Surrogate-model predictions

estimated r2SCAN+rVV10 predicts that cubic YH2(111) on a trigonal Co2AlSi2(01-11) substrate has an interfacial work of separation of 1.88 J m-2.
estimated r2SCAN+rVV10 predicts that cubic Cu3TaSe4(110) on an orthorhombic KAuO2(001) substrate has an interfacial work of separation of 0.31 J m-2.
estimated r2SCAN+rVV10 predicts that Pm-3n Nb3Ge(111) on Fm-3m Rb2SnCl6(111) (remark: this method failed a lab check: work of separation) has an interfacial work of separation of 1.71 J m-2.
estimated r2SCAN+rVV10 predicts that I4/mmm Ca4P2O(001) on P4/nmm BaHCl(001) has an interfacial work of separation of 0.74 J m-2.